Estimated by a model fitted to DFT

ML-estimated r²SCAN+rVV10 gives tetragonal CoPt(001)/hexagonal ZnS(0001)A [4H polytype] (remark: this method failed a lab check: work of separation) a work of separation of 1.88 J/m2.